Al1 Mg1 S4 Ti1 (Imma)
functional: ML-r2SCAN shifted to the HSE06 gap
RI at 589 nm (along c): 2.56

Ca1 Ge6 N8 (Imm2)
functional: ML-r2SCAN shifted to the HSE06 gap
RI at 589 nm (along c): 2.24

Ba1 Bi2 S4 (Cmcm)
functional: ML-r2SCAN shifted to the HSE06 gap + SOC
RI at 589 nm (along c): 4.02

Al1 Ga1 Mg1 N2 O2 (P-1)
functional: ML-r2SCAN shifted to the HSE06 gap
RI at 589 nm (along c): 1.96

Ca3 Cr2 O9 Ta1 (Ama2)
functional: ML-r2SCAN+U shifted to the HSE06 gap
RI at 589 nm (along c): 2.06

Mg5 O4 S1 (P3m1)
functional: ML-r2SCAN+rVV10 shifted to the HSE06 gap
RI at 589 nm (along c): 1.85

H22C16O7 (R-3)
functional: ML-r2SCAN shifted to the HSE06 gap
RI at 589 nm (along c): 1.65

Hf1 Mo1 O4 (I41/amd)
functional: ML-r2SCAN+U shifted to the HSE06 gap
RI at 589 nm (along c): 2.44

Ag1 Br1 Cl13 K5 Re2 (C2)
functional: ML-r2SCAN+rVV10 shifted to the HSE06 gap
RI at 589 nm (along c): 1.96

ordered CaI0.5Br1.5 (C2/m)
functional: ML-r2SCAN+rVV10 shifted to the HSE06 gap
RI at 589 nm (along c): 1.86

Ba4Ca8Nb3S9O36 (P2/c)
functional: ML-r2SCAN shifted to the HSE06 gap
RI at 589 nm (along c): 1.85

O6 Te1 Zr1 (Pnma)
functional: ML-r2SCAN shifted to the HSE06 gap
RI at 589 nm (along c): 1.83

K2 O2 Zn1 (I4/mmm)
functional: ML-r2SCAN shifted to the HSE06 gap
RI at 589 nm (along c): 1.86

LaBi2O4F (P4/mmm)
functional: ML-r2SCAN shifted to the HSE06 gap
RI at 589 nm (along c): 2.22

Pd1 S4 U2 (Fdd2)
functional: ML-r2SCAN shifted to the HSE06 gap
RI at 589 nm (along c): 3.32

Ba2 Bi1 In1 Te5 (Cmc21)
functional: ML-r2SCAN+rVV10 shifted to the HSE06 gap
RI at 589 nm (along c): 3.90

Cl6 Cs2 Sc1 Tl1 (R-3)
functional: ML-r2SCAN+rVV10 shifted to the HSE06 gap
RI at 589 nm (along c): 1.81

ordered Cs0.5K0.5HBr2 (P-1)
functional: ML-r2SCAN+rVV10 shifted to the HSE06 gap
RI at 589 nm (along c): 1.70

Ge2 O6 V1 (P42/mnm)
functional: ML-r2SCAN+U shifted to the HSE06 gap
RI at 589 nm (along c): 2.30

Ba1 F5 I1 Sn2 (Pmma)
functional: ML-r2SCAN shifted to the HSE06 gap
RI at 589 nm (along c): 2.04

Cd1 Cs1 Pu1 S3 (Cmcm)
functional: ML-r2SCAN+rVV10 shifted to the HSE06 gap
RI at 589 nm (along c): 2.35

Fe1 Mn2 O6 Ta1 (R3)
functional: ML-r2SCAN+U shifted to the HSE06 gap
RI at 589 nm (along c): 2.29

Ni1 O6 Sb2 Si1 (Pnnm)
functional: ML-r2SCAN+U shifted to the HSE06 gap
RI at 589 nm (along c): 2.04

NiMn2Ti3(NO4)6 (R3)
functional: ML-r2SCAN+U shifted to the HSE06 gap
RI at 589 nm (along c): 1.90

C2 Hg1 Li2 O6 (R-3)
functional: ML-r2SCAN shifted to the HSE06 gap
RI at 589 nm (along c): 1.65

Cl10 Co2 Th1 Tl2 (Pnma)
functional: ML-r2SCAN+U shifted to the HSE06 gap
RI at 589 nm (along c): 1.89

LaScMoO6 (P312)
functional: ML-r2SCAN shifted to the HSE06 gap
RI at 589 nm (along c): 2.24

Cs2 O3 Se1 (P-3m1)
functional: ML-r2SCAN shifted to the HSE06 gap
RI at 589 nm (along c): 1.67

F4 Na1 Ra1 (I4/mcm)
functional: ML-r2SCAN shifted to the HSE06 gap
RI at 589 nm (along c): 1.81

Pb3P6O6N8 (P-3)
functional: ML-r2SCAN shifted to the HSE06 gap + SOC
RI at 589 nm (along c): 2.15

CaZnSiO4 (Cmcm)
functional: ML-r2SCAN shifted to the HSE06 gap
RI at 589 nm (along c): 1.75

SiOC (C2/m)
functional: ML-r2SCAN+rVV10 shifted to the HSE06 gap
RI at 589 nm (along c): 1.94